Approximate values: calculated results with some random noise added.

The approximate r²SCAN functional places the energy of segregation to the interface from within GaAs for Sb substituting for As or P at the In0.5Ga0.5P/GaAs(001) interface (0.78×10¹⁴ atoms/cm²) at about -0.02 eV.
Based on approximate r2SCAN+rVV10, the work of interfacial separation for fcc Ni(110) grown on cubic InAs(110) (remark: this method failed a lab check: work of separation) is estimated at about 3.1 J/m^2.
The approximate HSE06 value of the association energy (neutral defects, energy cost of separating the pair) for Mo on In's site next to interstitial F in bixbyite In2O3 (Ia-3) (remark: F_i can rearrange into a lower defect) is about 2.08 eV.
Method: approximate r2SCAN (VASP, relaxed); property: n-SBH change; structure: the As-on-Si defect in atomic layer 1 (site 1, next to 4 Si atoms) of the Si/amorphous Y0.33Si0.67 junction, sample 4; value: about -0.38 eV.
The approximate r2SCAN with HSE06 band edges p-type SBH for Pt3Co on amorphous SiO2 (remark: a learned potential made the glass; doubtful) is 4.2 eV.
Turning to the C_Al–Zn_Al complex in α-aluminum oxide (R-3c), the approximate HSE06 association energy (neutral defects, energy cost of separating the pair) amounts to 4.50 eV.
The approximate HSE06 functional places the partitioning energy (bulk Ge minus bulk Si0.25Ge0.75) for As in place of Ge or Si at the interface of Ge on Si0.25Ge0.75(001) (1.59×10¹⁴ per cm²) (remark: the alloy is an ordered stand-in) at 0.02 eV.
According to approximate HSE06, the (−/3−) thermodynamic transition level above the valence band edge for Si on Al's site next to interstitial O in alpha-Al2O3 (R-3c) equals about 7.46 eV.
At the approximate HSE06 level, the (0/4−) thermodynamic transition level below the conduction band edge for the Mg_Ti–Mg_Ti complex in rutile titania (P4_2/mnm) (remark: sensitive to the host's soft mode; the host may rearrange around Mg_Ti–Mg_Ti(0); Mg_Ti–Mg_Ti(-4) may not be converged) is about 3.1 eV.
The approximate r2SCAN+rVV10 result for the work of interfacial separation of rhombohedral Y2C(0001) grown on cubic HoTl(111) is about 2.08 J/m^2.
Checked the approximate r2SCAN+rVV10 with HSE06 band edges Ec(LaN) - Ec(Al2O3) for the cubic LaN(100)/rhombohedral Al2O3(11-23) heterointerface and got about -3.73 eV.
What does approximate HSE06 give for the Ec(Si) - Ec(Si0.75Ge0.25) of the interface of Si on Si0.75Ge0.25(001) (remark: the alloy is an ordered stand-in)? 0.12 eV.
Here the 3D migration energy barrier Em for Sb_i migration in 3C-silicon carbide (triply positive) (remark: r2SCAN's barrier changed by -0.59 eV from the smaller supercell to the larger, so it may not be converged in the cell's size; In r2SCAN a form with the displaced host atom further from the guest, or the host further rearranged, lies up to 0.5 eV below the lowest compact form) is given by approximate HSE06 as 3.8 eV.
With the approximate HSE06 functional, the (0/2−) thermodynamic transition level above the valence band edge for the H_i–H_i complex in bixbyite scandia works out to 3.70 eV.
In this work, the Ev(NaTa0.25Nb0.75O3) - Ev(SrTiO3) for the NaTa0.25Nb0.75O3–SrTiO3 heterointerface, coherently strained to (001)-oriented NdGaO3 at the approximate dielectric-dependent hybrid + spin-orbit coupling level is about -0.4 eV.
For Σ9(114) Cu with C_i at both GB sites 1 and 2, the approximate r²SCAN E_seg per defect is 0.16 eV.
System: the C_N–Ga_i complex in α-gallium(III) nitride; functional: approximate HSE06; association energy (neutral defects, energy cost of separating the pair): 3.31 eV.
Within the approximate HSE06 approximation, the association energy (neutral defects, energy cost of separating the pair) for the P_Si–Vac_Zr complex in zircon (ZrSiO4) (remark: P_Si–v_Zr can rearrange into a lower defect; the host may rearrange around v_Zr(0)) takes the value about 5.5 eV.
